Rough figures, taken from calculations and perturbed at random.

With exchange and correlation described by approximate r²SCAN+rVV10 with HSE06 band edges, the CBM of GaGeTe relative to InSe for the GaGeTe/InSe vdW heterojunction is 0.1 eV.
For the dopant segregation energy (interface minus Si bulk) for substitutional Sn on Ge or Si sites at the Ge/Si(110) interface (1.59 x 10^14 cm^-2), the approximate r2SCAN value is about 0.0 eV.
The upper bound on the 3D migration barrier obtained with approximate r2SCAN for interstitial Fe (Fe_i) diffusion in rutile SnO2 (charge state +2, unpaired electrons: 4) (remark: In r2SCAN, at the highest saddle, a mostly filled level lies 0.29 eV above the host's conduction edge, so with that method's gap the defect may not hold this charge there) is 1.08 eV.
For interstitial Co (Co_i) diffusion in β-Ga2O3 (charge state +3) (remark: r2SCAN's barrier changed by -0.31 eV from the smaller supercell to the larger, so it may not be converged in the cell's size; At the highest saddle the closed shell isn't the lowest electronic state; If the spin changes on the way, to 4 unpaired electrons, the barrier in r2SCAN in the smaller cell could be as low as 1.05 eV; In r2SCAN, in the smaller cell, this record's own spin lies at only 0.96 eV at the highest saddle of the path with 4 unpaired electrons; If the spin changes on the way, to 2 unpaired electrons, the barrier in r2SCAN could be as low as 0.83 eV; If the spin changes on the way, to 2 unpaired electrons, the barrier in HSE06 could be as low as 0.78 eV; In r2SCAN, in the smaller cell, this record's own spin lies at only 0.80 eV at the highest saddle of the path with 2 unpaired electrons), the approximate HSE06 migration barrier along [0 1 0] is 1.5 eV.
Estimated upper bound on the 3D migration barrier for interstitial Ge (Ge_i) diffusion in monoclinic ZrO2 (charge state 0) (approximate r2SCAN): 3.2 eV.
System: BPO4 (100) on top of InGaSb2 (100) [zincblende (110)]; functional: approximate r²SCAN+rVV10 with HSE06 band edges; CBM of BPO4 relative to InGaSb2: 4.0 eV.
For diffusion of the Ge_Ir-V_Ir complex in fcc Ir, the vacancy–solute binding energy (positive values indicate attraction) expected from approximate r2SCAN is 0.38 eV.
The predicted 3D migration energy barrier Em for interstitial Ru (Ru_i) diffusion in bixbyite In2O3 (charge state +4, unpaired electrons: 2) (remark: The lowest form's or the saddle's largest moves, in the smaller cell and then in HSE06, add up to over 0.8 Å, so HSE06's value is less sure), using approximate HSE06, is about 1.67 eV.
Based on approximate r²SCAN (VASP, on a learned potential's structure, coarse mesh, grain ang: 13, relaxed ang: 9), the segregation energy per defect for Rh Σ7(123) GB + H_i (site 1) + S_i (site 3) + H_Rh (loose site) + P_Rh (tight site) is estimated at about -1.2 eV.
Approximate HSE06 puts the E_bind for neutral defects (> 0 is attractive) for the (Ga_Si–Li_i) defect complex in diamond cubic Si (Fd-3m, cubic) at about 2.20 eV.
In the approximate r2SCAN description of an interstitial Na atom at the Si0.5Ge0.5-on-Si(110) interface (1.19 x 10^14 cm^-2) (remark: the alloy is an ordered stand-in), the energy difference, bulk interstitial in Si0.5Ge0.5 minus principal interface site is -0.01 eV.
Approximate HSE06 | the Si/Si0.75Ge0.25(001) heterostructure with Be replacing an interfacial Ge or Si atom (1.66 x 10^14 cm^-2) (remark: the alloy is an ordered stand-in) | bulk-to-interface segregation energy ΔE_seg (Si0.75Ge0.25 bulk reference) | about -0.08 eV
Property: 3D migration energy barrier Em; system: interstitial Mo (Mo_i) diffusion in anatase TiO2 (charge state +4) (remark: If the spin changes on the way, to 2 unpaired electrons, the barrier in r2SCAN could be as low as 1.45 eV; If the spin changes on the way, to 2 unpaired electrons, the barrier in HSE06 could be as low as 1.45 eV); approximate r2SCAN value: about 1.8 eV.
With exchange and correlation described by approximate r²SCAN+rVV10 with HSE06 band edges, the CBM of SnS2 relative to PtSSe for the SnS2/PtSSe vdW heterojunction is -0.86 eV.
